Surrogate-model predictions

The beryllium-oxygen pair (Be_i–O_i) in hafnium zirconate (Pc) (an ordered alloy) was studied in estimated HSE06 (remark: shallow levels aren't counted), where its transition level above valence band (-2/-4) equals 5.47 eV. Mg on B's site next to interstitial Ni in h-BN (P63/mmc) was studied in ML-estimated HSE06 (remark: shallow levels aren't counted), where its transition level above valence band (0/-1) equals 3.84 eV.